# Machine-learning estimates for materials that may not exist (not calculations)

Calculations on O in Cu at 500 K with ML-r2SCAN yield a free energy of solute segregation to grain boundaries of -0.87 eV.

With ML-r²SCAN with HSE06's shift, we obtain for melt-quenched amorphous 56.8TiO2·29.5ZnO·13.6Al2O3 (remark: a learned potential made the glass; this method failed a lab check) a predicted Tauc gap of 4.19 eV.

With ML-PBEsol, we obtain for the (1 0 1) surface plane of CrGe2V [Pbam] an E_vac − EF of 4.64 eV.

Calculations on the (001) surface of NiCu3Au4 [Pmmm] with ML-PBEsol yield a γ_surf of 1.34 J m⁻².

Calculations on the cadmium(0001)–magnesium fluoride (101) interface with ML-r²SCAN+rVV10 (remark: this method failed a lab check) yield a W_sep of 0.35 J m⁻².

With ML-r²SCAN+rVV10, we obtain for Al3BSb4 [I-4] an electron effective mass m* of 0.32 m0.

With ML-r²SCAN+rVV10, quasi-harmonic to first order, we obtain for Be3STe2 [P3m1] a mean linear thermal expansion coefficient at 300 K from r2SCAN of 7.9 ppm/°C.

Calculations on Ca2Co4FSi3 [P4mm] with ML-r2SCAN yield a heat of formation of -0.90 eV/atom.

Calculations on I5In2Rb3 [C2/m] with ML-r²SCAN+rVV10 yield a heat of formation of -1.20 eV/atom.

With ML-HSE06, we obtain for a N-on-S substitution in copper niobium sulfide (Cu3NbS4) [P-43m] (remark: further charges may be stable) an ε(0/-) − Ev of 0.80 eV.

Calculations on AgCaPaS4 [Cmcm] (T = 300 K) with ML-r²SCAN+rVV10 yield a lattice thermal conductivity κl in the absence of isotopic disorder of 1.35 W/(m·K).

Calculations on melt-quenched amorphous 92.5SiO2·7.5La2O3 with ML-r2SCAN (remark: a learned potential made the glass) yield a static k value of 5.91.

With ML-r2SCAN, we obtain for the (2 1 0) surface plane of Bi4Ca2LaPa [P2/m] a H adsorption energy (r2SCAN) of 0.21 eV.

With ML-r²SCAN+rVV10, we obtain for the cubic strontium fluoride (111)/orthorhombic strontium hafnate (010) interface, fit 2 (remark: this method failed a lab check) a W_sep of 1.04 J m⁻².

Calculations on the cubic potassium chloride (100)/rhombohedral CuRhO2(01-12) interface with ML-r²SCAN+rVV10 (remark: this method failed a lab check) yield a W_sep of 0.59 J m⁻².

With ML-r²SCAN+rVV10, we obtain for the (10-11) surface plane of scandium orthotantalate (ScTaO4) [P-6m2] a γ_surf of 1.11 J m⁻².

With an ML model of a dielectric-dependent hybrid + SOC, we obtain for a β-AlxIn1−xGaO3 (x = 0.75)/β-(AlxGa1−x)2O3 (x = 0.625) heterostructure, (−201) orientation, at the in-plane lattice constant of β-Al1.25In0.5Ga0.25O3 (remark: this method failed a lab check) a barrier height for electrons going from β-Al0.75In0.25GaO3 to β-Al1.25Ga0.75O3 of 0.46 eV.

With an ML model of a dielectric-dependent hybrid + SOC, we obtain for a barium stannate/silver niobate heterostructure, (001) orientation, at the in-plane lattice constant of BaZrO3 (remark: this method failed a lab check) a barrier height for electrons going from BaSnO3 to AgNbO3 of 0.25 eV.

Calculations on orthorhombic bismuth trifluoride (010) deposited on orthorhombic LaOS(201) with ML-r²SCAN+rVV10 with HSE06 band edges yield a barrier height for holes going from BiF3 to LaOS of -3.97 eV.

With ML-r²SCAN+rVV10, without spin-orbit coupling, averaged at 300 K, we obtain for PbPr2S4 [I-42d] an avg. mh* of 1.18 m0.

With ML-r²SCAN with hybrid band edges, we obtain for germanium with a Hf0.6Al0.4O1.8 overlayer (remark: a learned potential made the glass; this method failed a lab check) a conduction band discontinuity (Hf0.6Al0.4O1.8 relative to Ge) of 2.87 eV.

With ML-r²SCAN+rVV10, we obtain for amorphous Nb42Al39Ta10Si9 oxide (remark: a learned potential made the glass) a Young's modulus (Y) of 91 GPa.

With ML-r2SCAN, we obtain for GeO6Zn2Zr [C2/m] an electronic dielectric constant of 4.27.

With ML-r2SCAN, we obtain for B2CLa2Ru2 [Fmm2] a mean linear CTE at 300 K of 6.5 ppm/°C.